Machine-learning estimates, not calculations

Within ML-predicted HSE06, the F interstitial directly beside the Cd_Zn substitutional defect in sphalerite ZnTe (remark: shallow levels aren't counted) is found to have a thermodynamic 0/-1 level above the valence band of 0.16 eV.
A complex of one Re atom in place of a host Hf atom and a single C atom replacing O at nearest-neighbour separation in HfZrO4 (Pc) (an ordered alloy) was studied in ML-HSE06 (remark: shallow levels aren't counted), where its -3/-4 level, VBM-referenced equals 5.33 eV.
C on Ti's site next to Lu on Ti's site in anatase TiO2 (I41/amd) was studied in ML-predicted HSE06 (remark: shallow levels aren't counted), where its transition level above valence band (+1/0) equals 1.01 eV.
Within ML-HSE06, one K atom in an interstitial position and the C_i defect on neighbouring sites in α-quartz SiO2 (remark: shallow levels aren't counted) is found to have a thermodynamic charge transition level (+2/+1) from the valence band of 2.3 eV.
Mn on Al's site next to Ti on Al's site in wurtzite AlN (P63mc) was studied in ML-estimated HSE06 (remark: shallow levels aren't counted), where its ε(-1/-2) − E_V equals 5.53 eV.
A Li atom at an interstitial site beside S on the N site in beta-Si3N4 (P63/m) was studied in ML-estimated HSE06 (remark: shallow levels aren't counted), where its transition level above valence band (0/-2) equals 4.93 eV.
A Li atom at an interstitial site beside Ga at a Si site in orthorhombic Si2N2O was studied in surrogate HSE06 (remark: shallow levels aren't counted), where its ε(+1/0) referenced to the valence band edge equals 0.12 eV.
C on the O sublattice adjacent to the Fe-on-Al substitution in alpha-Al2O3 (R-3c) was studied in estimated HSE06 (remark: shallow levels aren't counted), where its transition level above valence band (-1/-2) equals 5.33 eV.
Within ML-predicted HSE06, a nearest-neighbor pair of a Ta atom occupying a Hf site and Nb on the Hf site in baddeleyite-type HfO2 (remark: shallow levels aren't counted) is found to have a transition level for 0/-1 relative to the VBM of 4.75 eV.
Within ML-predicted HSE06, a nearest-neighbor pair of a K_i interstitial and Mo replacing a Ga atom in β-Ga2O3 (C2/m) (remark: shallow levels aren't counted) is found to have a (+2/+1) level measured from the valence band maximum of 2.71 eV.
Ga on As's site next to interstitial Co in zinc-blende GaAs (F-43m) was studied in estimated HSE06 (remark: shallow levels aren't counted), where its transition level above valence band (0/-1) equals 0.48 eV.
The first-neighbour pair formed by Si on the O sublattice and one As atom in place of a host Cu atom in Cu2O (Pn-3m) was studied in ML-predicted HSE06 (remark: shallow levels aren't counted), where its transition level for +1/0 relative to the VBM equals 1.2 eV.
Within estimated HSE06, the As_C-Fe_i pair in diamond (remark: shallow levels aren't counted) is found to have a thermodynamic charge transition level (0/-1) from the valence band of 4.66 eV.
Within surrogate HSE06, the Cu interstitial and S at a site normally held by Si side by side in silicon (remark: shallow levels aren't counted) is found to have a +1/0 level, VBM-referenced of 0.83 eV.
Within surrogate HSE06, the 1NN complex of the Hf-on-W substitution with Cl at a site normally held by S in 2H-WS2 (remark: shallow levels aren't counted) is found to have a ε(0/-1) above the valence band maximum of 0.1 eV.
A V_Si vacancy beside sulfur in place of one germanium atom in zinc-blende SiGe (F-43m) (an ordered alloy) was studied in ML-HSE06 (remark: shallow levels aren't counted), where its +1/0 charge-state transition energy above the VBM equals 0.19 eV.